Output of a DFT surrogate:

At the ML-r²SCAN level, SrCaAu10 (space group Pmmm) shows a permittivity at 633 nm (ε1) of -6.8.
According to ML-r²SCAN, intermetallic GdZn$_3$Hg (space group Amm2) has a permittivity at 633 nm (ε1) of -4.0.
According to ML-r²SCAN, intermetallic LaZrRhZn (space group F$\bar{4}$3m) has a permittivity at 633 nm (ε1) of -0.8.
At the ML-r²SCAN level, molybdenum iridium silicide (MoIr$_6$Si) (space group P4/mmm) shows a permittivity at 633 nm (ε1) of 10.2.
According to ML-r²SCAN, intermetallic LaScZnPd$_2$ (space group P1) has a permittivity at 633 nm (ε1) of -4.8.
According to ML-r²SCAN, intermetallic Co$_3$Ru (space group Cmcm) has a permittivity at 633 nm (ε1) of -5.3.
At the ML-r²SCAN level, rhombohedral Y8BeGaCu4Au2 (space group R-3m) shows a permittivity at 633 nm (ε1) of -1.2.
According to ML-r²SCAN, Cr2NiSi2 (space group C2/m) has a permittivity at 633 nm (ε1) of 5.9.
According to ML-r²SCAN, intermetallic V$_5$Mn$_6$Pd (space group Immm) has a permittivity at 633 nm (ε1) of 6.0.
At the ML-r²SCAN level, barium silver antimonide (BaAg$_6$Sb$_6$) (space group Immm) shows a permittivity at 633 nm (ε1) of -1.5.
According to ML-r²SCAN, titanium molybdenum boride (TiMoB) (space group Cmcm) has a permittivity at 633 nm (ε1) of 4.6.
According to ML-r²SCAN, intermetallic TaTi$_6$Al$_2$ (space group C2/m) has a permittivity at 633 nm (ε1) of 0.6.
At the ML-r²SCAN level, LaYAl$_2$Cu$_2$Ag$_2$Pd$_2$ (space group Pmm2) shows a permittivity at 633 nm (ε1) of -7.1.
At the ML-r²SCAN level, Ta6NiAu (space group Pm-3) shows a permittivity at 633 nm (ε1) of -4.4.
At the ML-r²SCAN+rVV10 level, palladium telluride (PdTe$_5$) (space group C2/m) shows a permittivity at 633 nm (ε1) of -24.5.
At the ML-r²SCAN level, Sr3Sn3Al8 (space group Cmc21) shows a permittivity at 633 nm (ε1) of -3.5.
According to ML-r²SCAN, intermetallic SrLaV$_4$ (space group Pmma) has a permittivity at 633 nm (ε1) of 0.8.
At the ML-r²SCAN level, intermetallic Sc$_2$ZnSn$_4$ (space group I4/mmm) shows a permittivity at 633 nm (ε1) of -6.3.
According to ML-r²SCAN, Hf3V2ZnCuSi (space group P63/mmc) has a permittivity at 633 nm (ε1) of 0.3.
According to ML-r²SCAN, tin hafnium sulfide (SnHf$_5$S$_8$) (space group C2/m) has a permittivity at 633 nm (ε1) of 1.4.
At the ML-r²SCAN level, Y$_{13}$NiBPd$_3$Rh$_2$ (space group P$\bar{4}$m2) shows a permittivity at 633 nm (ε1) of -1.2.
According to ML-r²SCAN, intermetallic Sc$_2$HfNi$_4$Co$_4$ (space group Immm) has a permittivity at 633 nm (ε1) of -5.9.
According to ML-r²SCAN, Mg$_3$Sc$_3$CoBi$_3$Pd$_9$ (space group Cmcm) has a permittivity at 633 nm (ε1) of -3.4.
At the ML-r²SCAN level, intermetallic PtAu$_2$Sn$_4$ (space group C2/m) shows a permittivity at 633 nm (ε1) of -12.1.
According to ML-r²SCAN, Ba$_6$Ga$_4$Ge$_3$Pt$_9$Au$_8$ (space group P$\bar{4}$m2) has a permittivity at 633 nm (ε1) of -4.6.
At the ML-r²SCAN level, intermetallic Nd$_7$Ga$_{14}$CoNi$_{17}$ (space group P3m1) shows a permittivity at 633 nm (ε1) of -4.0.
According to ML-r²SCAN, LaMgAu2Al2 (space group P-3m1) has a permittivity at 633 nm (ε1) of -0.2.
At the ML-r²SCAN level, Sc5IrAg4 (space group P4/mmm) shows a permittivity at 633 nm (ε1) of -2.7.
At the ML-r²SCAN level, Y3NiSnIr5 (space group P212121) shows a permittivity at 633 nm (ε1) of -1.8.
According to ML-r²SCAN, intermetallic Sc$_2$CoGa (space group Amm2) has a permittivity at 633 nm (ε1) of -3.0.
According to ML-r²SCAN, rhodium lanthanum germanide (Rh$_2$LaGe) (space group Cmcm) has a permittivity at 633 nm (ε1) of 2.4.
At the ML-r²SCAN level, barium silver germanide (Ba$_4$AgGe) (space group C2/c) shows a permittivity at 633 nm (ε1) of -1.1.